{"formula": "In0.58Ga0.42O1.5 glass", "xc": "ML-r²SCAN+rVV10", "remark": "a learned potential made the glass", "Young's modulus [GPa]": 112}
{"formula": "Pd (111)/1L-arsenene", "xc": "ML-r²SCAN+rVV10 with HSE06 band edges", "remark": "this method failed a lab check", "electron barrier [eV]": 0.99}
{"formula": "ScTa2Al4(301) surface", "sg": "I4/mmm, #139", "xc": "ML-r2SCAN meta-GGA", "surface energy [J/m2]": 2.09}
{"formula": "In0.5Al0.125Ga0.375As–InP heterointerface on In0.5625Ga0.4375P(110)", "xc": "ML-HSE06 + SOC", "remark": "this method failed a lab check", "electron barrier from the first layer into the second [eV]": 0.09}